Estimated by a model fitted to DFT

compound & theory & remark & result \\
\hline
film of Ta5N6(0001) on rhombohedral Ga2O3(0001) & ML-r²SCAN+rVV10 & this method failed a lab check: work of separation & separation work 4.36 J m⁻² \\
film of monoclinic MoO2(10-1) on Y2BiO2(101) & ML-r²SCAN+rVV10 & - & separation work 1.57 J m⁻² \\
Pnnm CaBr2(110) on F-43m GaN(110) & ML-r²SCAN+rVV10 & - & separation work 0.46 J m⁻² \\
film of CsAuCl3(001) on PbTe(100) & ML-r²SCAN+rVV10 & - & separation work 0.17 J m⁻² \\
film of PaIr3(110) on CdSiAs2(110) & ML-r²SCAN+rVV10 & this method failed a lab check: work of separation & separation work 3.5 J m⁻² \\
film of AuSn(10-10) on Cr3C2(001) & ML-r²SCAN+rVV10 & - & separation work 2.41 J m⁻² \\
film of Ti(10-10) on Mo2C(111) & ML-r²SCAN+rVV10 & - & separation work 5.21 J m⁻² \\
P213 RhSi(111) on P-3m1 MgI2(0001) & ML-r²SCAN+rVV10 & this method failed a lab check: work of separation & separation work 0.52 J m⁻² \\
film of ScS(100) on InGaP2(001) [zincblende (100)] & ML-r²SCAN+rVV10 & this method failed a lab check: work of separation & separation work 0.95 J m⁻² \\
Pd(001) on Sn-ended Zr2SnC(0001) (211 MAX structure) & ML-r²SCAN+rVV10 & this method has passed no lab check, and failed one on pairs that react & ideal work of separation (W_sep) 4.03 J m⁻² \\
film of SrGa4(101) on TaN(10-10) (P-62m) & ML-r²SCAN+rVV10 & - & separation work 2.79 J m⁻² \\
film of hexagonal C(0001) on Ba3W2O9(11-20) & ML-r²SCAN+rVV10 & this method failed a lab check: work of separation & separation work 0.37 J m⁻² \\